Rough figures, taken from calculations and perturbed at random.

Q: What is the approximate r2SCAN (VASP, unrelaxed, k points: 2) segregation energy from the bulk for substitutional B on Si site 2 (2 Ge and 2 Si neighbors) in layer 3 of the a-Ti0.62(Si,Ge)0.38/Si0.5Ge0.5 interface (sample 1)? A: -0.12 eV.
Here the upper bound on the migration barrier (in all three dimensions) for N-vacancy-assisted migration of N-site F in GaN (charge state +3) (remark: The guest and the vacancy have formal charges of one sign, so they may repel, and be kept together only by the definition) is given by approximate DFT-r2SCAN as about 4.26 eV.
For Rh-vacancy-assisted migration of Rh-site Ni in Rh, the approximate DFT-r2SCAN solute-vacancy binding energy (positive if they attract) is about -0.02 eV.
Evaluating the upper bound on the migration barrier (in all three dimensions) for O-vacancy-assisted migration of O-site N in β-Ga2O3 (C2/m, no. 12, charge state -1) with approximate DFT-r2SCAN gives about 4.17 eV.
For a N dopant on an O site complexed with an Al dopant on an In site in bixbyite In2O3 (remark: the host may rearrange around Al_In–N_O(+4); the host may rearrange around Al_In–N_O(+3)), we find the approximate DFT-HSE06 transition level below conduction band (+4/+3) to be 1.85 eV.
As for ErAs (100) [Fm-3m] deposited on ZnTe (100) [F-43m] (remark: this method failed a lab check: a barrier's change between two metals on one substrate; 4f levels left out), the hole barrier with approximate r2SCAN+rVV10 with HSE06 band edges comes out at 0.8 eV.
Note on SrTl (110) [Pm-3m]/SrAgP (10-10) [P6_3/mmc] (remark: this method failed a lab check: work of separation): work of separation with approximate r2SCAN+rVV10 is about 0.7 J/m².
Approximate DFT-r2SCAN puts the conduction band offset (GaAs less Ge) for the interface of GaAs on Ge(110) at about 0.1 eV.
The approximate HSE06+SOC functional places the hole barrier from the first layer into the second for the GaP0.375Sb0.625/InP heterojunction, pseudomorphic on InP(001) at about 0.75 eV.
Result for interstitial Sn diffusion in CdTe (charge state +2), approximate DFT-r2SCAN level, migration barrier (in all three dimensions): about 0.7 eV.
The approximate HSE06+SOC functional places the electron barrier from the first layer into the second for the Zn0.875Cd0.125S/Al0.9375Ga0.0625P heterojunction, pseudomorphic on Zn0.875Cd0.125S(110) (remark: this method failed a lab check: barrier for electrons) at about -0.10 eV.
Approximate r2SCAN+rVV10 | monolayer ZrS2 on Mg(0001) | unrelaxed work of separation | 0.8 J/m²
If approximate PBE0 is used for F on O's site next to interstitial O in cubic Y2O3 (Ia-3) (remark: the host may rearrange around F_O–O_i(+1)), the resulting binding energy (positive if they attract) (F_O(+1) + O_i(0) → F_O–O_i(+1)) is 0.13 eV.
For the upper bound on the migration barrier (in all three dimensions) for O-vacancy-assisted migration of O-site C in zircon-type ZrSiO4 (I4_1/amd, no. 141, charge state 0) (remark: In r2SCAN a form with the empty site further from the guest, or the host further rearranged, lies up to 0.8 eV below the lowest compact form), the approximate DFT-r2SCAN value is 2.0 eV.
The binding energy (positive if they attract) (between neutral defects) obtained with approximate DFT-HSE06 for a vacancy on the P sublattice complexed with a N dopant on a P site in GaP (remark: N_P–v_P can rearrange into a lower defect; v_P can rearrange into a lower defect) is about 0.24 eV.
Entry for B on Ge's site next to interstitial O in zinc-blende SiGe (F-43m, an ordered alloy): approximate DFT-HSE06 binding energy (positive if they attract) (between neutral defects) = 0.97 eV.
Approximate DFT-HSE06 | Ge on Ga's site next to Sn on Ga's site in wurtzite GaN (P63mc) | binding energy (positive if they attract) (between neutral defects) | 0.16 eV
